Estimates, from a fitted model

Among its properties, ZrCl0.92F0.08O0.43 [R-3m, no. 166] has an ML-estimated cell parameter c of 2.584 nm.